Machine-learning estimates for possibly hypothetical materials (not calculations).

Si2Se3(001) surface (C2), from the bulk band edges | ML-r2SCAN+rVV10 | ionization potential: 5.80 eV
Au2Fe2O5 (Pna21), (010) surface, from the bulk band edges | ML-r2SCAN | ionization potential: 5.86 eV